A fitted model's guesses (not calculations).

crystal	theory	remark	formation energy [eV atom⁻¹]
melt-quenched amorphous arsenic-antimony-tellurium-sulfur (35 at.% As, 7 at.% Sb, 13 at.% Te and 45 at.% S)	ML-r²SCAN+D3	a learned potential made the glass	0.0
amorphous Al54Ta23Si23 oxynitride with 7% N	ML-DFT-r2SCAN	a learned potential made the glass	-2.9
amorphous La65As35 oxide	ML-DFT-r2SCAN	a learned potential made the glass	-3.1
melt-quenched amorphous Si₁₈.₆Ta₉.₇Y₇.₅O₄₆.₈N₁₇.₃	ML-DFT-r2SCAN	a learned potential made the glass	-2.5
amorphous Al57Si43 oxynitride with 18% N	ML-DFT-r2SCAN	a learned potential made the glass	-2.6
melt-quenched amorphous germanium-arsenic-tellurium-selenium (12 at.% Ge, 22 at.% As, 18 at.% Te and 48 at.% Se)	ML-r²SCAN+D3	a learned potential made the glass	0.0
amorphous As27Ga2Te71	ML-r²SCAN+D3	a learned potential made the glass	0.1
amorphous Sb77Ta23 oxynitride with 33% N	ML-DFT-r2SCAN	a learned potential made the glass	-1.5
melt-quenched amorphous germanium-antimony-sulfur (10 at.% Ge, 25 at.% Sb and 65 at.% S)	ML-r²SCAN+D3	a learned potential made the glass	-0.2
melt-quenched amorphous Si-Ti-Sr-O (cation ratio Si:Ti:Sr = 62:33:5)	ML-DFT-r2SCAN	a learned potential made the glass	-3.0
melt-quenched amorphous La-Al-Ta-Si-O (cation ratio La:Al:Ta:Si = 50:19:18:13)	ML-DFT-r2SCAN	a learned potential made the glass	-3.4
melt-quenched amorphous Al-La-Si-Ta-O (cation ratio Al:La:Si:Ta = 52:21:16:11)	ML-DFT-r2SCAN	a learned potential made the glass	-3.2